Estimates, from a fitted model

For each compound: ML-estimated lattice constant c [Å]; ML-estimated heat of formation [eV/at.]; ML-estimated melting point [K]; ML-estimated highest optical phonon frequency [cm⁻¹]
Dy-Pd-Cd-In compound DyPdCd0.8In0.2 (P-62m, no. 189) | 4.672, -0.73, 1342, 193
CsScTe2 (cesium scandium telluride) (R-3m, no. 166) | 26.69, -1.5, 1466, 229
Nb2PdO6 (P42/mnm) | 7.21, -2.4, 1751, 862
K4HfW4O16 (I41/a) | 11.66, -2.5, 1183, 1009
AgEuSF (P4/nmm, no. 129) | 9.45, -2.2, 1432, 284
Fe2Pr2S2O3 (I4/mmm, no. 139) | 17.61, -2.3, 1857, 537
Na2ZrB2O6 (R-3m, no. 166) | 19.57, -2.9, 1462, 1259
TaCr2SbO8 (P42/mnm) | 7.50, -2.4, 2075, 857
LiAgSe (lithium silver selenide) (P4/nmm, no. 129) | 5.05, -0.73, 1183, 268
Nd2GeSn3 (P-4m2, no. 115) | 10.41, -0.73, 1366, 179
Sr-Rh-Ga compound SrRh2Ga2 (I4/mmm, no. 139) | 9.58, -0.68, 1380, 251
ZrSi0.4TeAs0.6 (P4/nmm, no. 129) | 12.19, -1.0, 1603, 350
Zn3FeN3 (zinc iron nitride) (P63/mmc, no. 194) | 8.13, -0.23, 1447, 664
RbCrF6 (rubidium chromium fluoride) (R-3, no. 148) | 8.74, -2.6, 540, 705
MoC (molybdenum carbide) (P-6m2, no. 187) | 3.009, -0.21, 2888, 618
AlAuCl5 (aluminum gold chloride) (P4/mmm, no. 123) | 9.45, -1.1, 461, 515